ML-HSE06 gives the point defect Mn_{Si} in silicon disulfide (SiS2) (space group P23) (remark: further charges may be stable) a (0/−) thermodynamic transition level above the valence band edge of 1.43 eV.

ML-r2SCAN with HSE06 band edges gives the point defect V_{S} in Al2 Ca2 In8 S27 Sn8 (space group P3m1) (remark: further charges may be stable) a (0/−) thermodynamic transition level above the valence band edge of 1.00 eV.

ML-r2SCAN with HSE06 band edges gives N on O's site in Au2(Se2O5)(SeO3)2 (space group C2/c) (remark: further charges may be stable) a (0/−) thermodynamic transition level above the valence band edge of 2.32 eV.

ML-r2SCAN+rVV10 with HSE06 band edges predicts that the point defect Fe_{Al} in Al1 As1 Cd1 S1 (space group R3m) (remark: further charges may be stable) has a (0/−) thermodynamic transition level above the valence band edge of 1.33 eV.